# Approximate values from a learned model for real and hypothetical materials

At the ML-HSE06+D3 level, CaSn2O3 (calcium tin oxide) [Pnma, no. 62] shows an estimated bandgap of 1.95 eV.

At the ML-HSE level, La6AsTe5 [C2/m] shows an estimated bandgap of 0.00 eV.

At the ML-HSE level, Na2IrF6 (sodium iridium fluoride) [P4_2/mnm, no. 136] shows an estimated bandgap of 2.24 eV.

According to ML-HSE, CsBiCr2O8 (cesium bismuth chromium oxide) [P-3, no. 147] has an estimated bandgap of 3.29 eV.

At the ML-HSE level, Hf8GeTe7S32 [C2/m] shows an estimated bandgap of 1.51 eV.

At the ML-HSE level, NaBaAgSnSe4 [P-1, no. 2] shows an estimated bandgap of 1.81 eV.

According to ML-HSE, C12H10CoKN10 [C2/c, no. 15] has an estimated bandgap of 5.71 eV.

At the ML-HSE level, Re2O3(AsO4)2 [Pnma, no. 62] shows an estimated bandgap of 1.65 eV.

According to ML-HSEsol, RhSnCl5 [P21/c] has an estimated bandgap of 2.91 eV.

At the ML-HSE level, AcInO3 [I212121] shows an estimated bandgap of 3.37 eV.

At the ML-HSE level, CaY2Ag2O5 [P21/c] shows an estimated bandgap of 3.54 eV.

According to ML-HSE06+D3, Sb2PdO7 [P2_1, no. 4] has an estimated bandgap of 2.10 eV.

According to an ML model of an optimally tuned hybrid with spin-orbit coupling, CuNbO2 (copper niobium oxide) [P6_3/mmc, no. 194] has an estimated bandgap of 1.46 eV.

According to ML-HSE, SrCo4O8 [C2/m] has an estimated bandgap of 2.58 eV.

According to ML-HSE, Na2CuTaS4 [P-42m] has an estimated bandgap of 3.46 eV.

According to ML-HSE, Sr4Zr2Al2As5P5 [P-43m, no. 215] has an estimated bandgap of 0.29 eV.

According to ML-HSE, OPdSnAs3 [P2_1/m, no. 11] has an estimated bandgap of 0.00 eV.

At the ML-HSE level, LiBiSI2 [P3c1, no. 158] shows an estimated bandgap of 2.22 eV.

At the ML-HSE level, C9H15NO7S [P1] shows an estimated bandgap of 5.81 eV.

According to ML-HSE, Sr3SnO [C2/c] has an estimated bandgap of 0.59 eV.

At the ML-HSE level, BaAl2P2 (barium aluminum phosphide) [P2_1/c, no. 14] shows an estimated bandgap of 1.67 eV.

According to ML-HSE, SrCdGa4O8 [Imm2] has an estimated bandgap of 3.94 eV.

According to an ML model of an optimally tuned hybrid, K6(GaO4)(GaO3) [P-1, no. 2] has an estimated bandgap of 6.10 eV.

At the ML-HSE level, Y12Zr14PaBi3O14 [P-1, no. 2] shows an estimated bandgap of 0.00 eV.

According to ML-HSE, PdIrSnSe4 [Imma] has an estimated bandgap of 0.00 eV.

At the ML-HSE level, Cd5Se4S [P3_112, no. 151] shows an estimated bandgap of 1.50 eV.

At the ML-HSE level, Ba3NpHf2O9 (barium neptunium hafnium oxide) [P1, no. 1] shows an estimated bandgap of 3.67 eV.

According to ML-HSE, K2MnBrF3 [Aea2, no. 41] has an estimated bandgap of 4.85 eV.

According to ML-HSE, Nd(ClO3)3 [P2_1/c, no. 14] (remark: 4f levels left out) has an estimated bandgap of 6.34 eV.

At the ML-HSE level, K2ZnCl2F2 [I4/mmm, no. 139] shows an estimated bandgap of 5.96 eV.

According to ML-HSE, Ti12NiAl3 intermetallic [P4/nmm, no. 129] has an estimated bandgap of 0.00 eV.

According to ML-HSE, HfZrTi2Po8 [Pmma, no. 51] has an estimated bandgap of 0.00 eV.